{"compound": "tetragonal Pd2HfIn", "space_group": "P4/mmm", "method": "ML-DFT (r2SCAN)", "visible light transmittance of a 10 nm film [%]": 33.3}
{"compound": "tetragonal SrIrFeSn2", "space_group": "P4/nmm", "method": "ML-DFT (r2SCAN)", "visible light transmittance of a 10 nm film [%]": 31.1}
{"compound": "tetragonal ZnAl", "space_group": "I4/m", "method": "ML-DFT (r2SCAN)", "visible light transmittance of a 10 nm film [%]": 9.0}
{"compound": "MgSc5N6", "space_group": "C2/m", "method": "ML-DFT (r2SCAN)", "visible light transmittance of a 10 nm film [%]": 71.6}
{"compound": "rhombohedral YNi4Sb3Ru", "space_group": "R-3m", "method": "ML-r2SCAN+rVV10", "visible light transmittance of a 10 nm film [%]": 30.0}
{"compound": "trigonal AlGaCu4SiPt4", "space_group": "P-3m1", "method": "ML-DFT (r2SCAN)", "visible light transmittance of a 10 nm film [%]": 33.8}
{"compound": "tetragonal AcLa3Ni2Bi8", "space_group": "P-4m2", "method": "ML-r2SCAN+rVV10", "visible light transmittance of a 10 nm film [%]": 35.8}
{"compound": "BaNi2In3", "space_group": "Cmcm", "method": "ML-DFT (r2SCAN)", "visible light transmittance of a 10 nm film [%]": 28.3}